Machine-learning estimates, not calculations

Compound	Symmetry	Case	Theory	Binding energy (positive if they attract) (Fermi level at mid-gap) [eV]
β-Ga2O3	C2/m	Hf on Ga's site next to interstitial Fe	ML-HSE06	-0.47